1. Zn2AlCo3Se8 (R-3m): ML-r2SCAN and PBEsol+U εs 15.9
2. Br4 Li3 Na1 O12 (C2): ML-DFT (r2SCAN) εs 6.9
3. Ba1 Mn1 O7 P2 (P-1): ML-r2SCAN+U and HSE06 εs 8.9
4. K7Ba3Li14V9S36 (P-1): ML-r2SCAN and r2SCAN+rVV10 εs 9.4